Estimates from a network trained on simulations for real and hypothetical materials (not simulated directly):

ML-r2SCAN with HSE06 band edges gives a N dopant on an O site (N(O)) in Cu₂Cd₄O₇ in P2₁/c (remark: further charges may be stable) a charge-state transition level (+/0) referenced to the VBM of 0.9 eV. ML-r2SCAN+rVV10 predicts that melt-quenched amorphous Zn₅₆.₅O₁₇.₄N₂₆.₁ (remark: a learned potential made the glass) has a formation energy of -0.6 eV/atom. ML-r²SCAN gives the interface between crystalline TiC and a-HfSiO₄, with 4.5 interfacial O atoms per nm² (remark: a learned potential made the glass) a work per unit area to separate the interface without relaxation of 2.6 J/m^2. ML-r2SCAN+rVV10 with HSE06 band edges gives P4/mmm TiAl(110) on Pmc21 AlGaN2(010) [wurtzite (10-10)] (remark: this method failed a lab check) a Schottky barrier height for electrons of 1.9 eV. ML-r²SCAN predicts that ordered Sb₀.₅P₀.₅Pt₅ (021) in Cm has a surface energy σ of 1.3 J/m^2. ML-r²SCAN predicts that ZrC in I-43m has a K0 of 213 GPa. ML-r²SCAN gives ZnCu₂GeSe₃Te in Cm a static k value of 15. ML-r²SCAN predicts that the (11-4) surface of GaHfTaN4 in Cm has a surface energy σ of 1.5 J/m^2. ML-r2SCAN+rVV10 predicts that melt-quenched amorphous Si₁₈.₈Al₁₇.₄O₆₃.₈ (remark: a learned potential made the glass) has a density of 2.6 g cm⁻³. ML-r²SCAN gives a single sulfur impurity atom in manganese (Mn) in I4̄3m a dissolution energy from the elemental solute of -0.6 eV. ML-r²SCAN gives La2O3 in Ia-3 a static k value of 17. ML-r2SCAN+rVV10 predicts that orthorhombic PdF₄(110)/hexagonal Ba₄Ta₂O₉(0001) (remark: this method failed a lab check) has a work per unit area to separate the interface into two free surfaces of 1.2 J/m^2. an ML model of a dielectric-dependent hybrid with spin–orbit coupling predicts that the junction between BaTiO₃ and Ba₀.₅Sr₀.₅TiO₃, (001) orientation, at the in-plane lattice constant of KNbO₃ (remark: this method failed a lab check) has a conduction-band offset (Ba₀.₅Sr₀.₅TiO₃ minus BaTiO₃) of 0.1 eV. ML-r²SCAN predicts that amorphous cobalt-zirconium-nickel (79 at.% Co, 12 at.% Zr and 9 at.% Ni) (remark: a learned potential made the glass) has a formation energy of 0.0 eV/atom. ML-r²SCAN predicts that LuCuThS4 in P4122 has a valence-band hole effective mass of 1.8 m_e. ML-HSE06 predicts that Hf₆Rh₂K in C2/m has an estimated band gap of 0.0 eV.